Cs$_2$CuF$_8$(20$\bar{1}$) surface (C2/m) was studied in ML-r2SCAN, where its surface energy per unit area equals 0.09 J/m2.

C$_8$H$_8$GeN$_4$O$_2$Mo$_2$(001) surface (P2$_1$/c) was studied in ML-r2SCAN+rVV10, where its surface energy per unit area equals 0.15 J/m2.